ML-DFT (r2SCAN) predicts that the (103) surface of MgIn5Ga [P4/mmm] has a surface formation energy of 0.42 J/m².

ML-r2SCAN+rVV10 predicts that Fe8Te4SeS7 [C2/c] has a r2SCAN-BTE orientationally averaged lattice thermal conductivity at 300 K in the isotopically pure limit of 2.64 W/m·K.

ML-r2SCAN+rVV10 predicts that R-3c LaAlO3(10-14)/Cmc2_1 HfGeTe4(010) (remark: this method failed a lab check) has a W_sep of 0.36 J/m².

ML-DFT (r2SCAN) predicts that YGa deposited on In2AsP(001) has an interfacial energy γ of -1.04 J/m².

ML-DFT (r2SCAN) predicts that a-(SiO2)0.529(MgO)0.322(Al2O3)0.149 (remark: a learned potential made the glass) has an estimated E_gap (incl. tail states) of 4.30 eV.

ML-r2SCAN+rVV10 gives Co(0001) on Ti-ended Ti2GaC(0001) (211 MAX structure) (remark: this method failed a lab check) a W_sep of 5.06 J/m².

ML-hybrid DFT (HSE06) predicts that the (110) GeIn2O6Sr surface [#36] (from the bulk band edges) has an E_vac − E_VBM of 7.06 eV.

ML-DFT (r2SCAN) predicts that the (10-11) surface of TiN [P63/mmc] has an electron work function of 3.46 eV.